Rough figures, taken from calculations and perturbed at random

compound	space group	case	functional	remark	result
ferroelectric orthorhombic HfO2	-	Si substitutional on Hf neighboring a Sc substitutional on Hf	approximate DFT-HSE06	the host may rearrange around Sc_Hf–Si_Hf(+1); the host may rearrange around Sc_Hf–Si_Hf(+2)	double donor level (2+/+) below Ec 5.67 eV
4H-SiC	P63mc	Mg substitutional on Si neighboring a Mg substitutional on Si	approximate DFT-HSE06	Mg_Si–Mg_Si can rearrange into a lower defect	association energy for Mg_Si′ + Mg_Si× -> (Mg_Si–Mg_Si)′ (energy released on pairing) -0.02 eV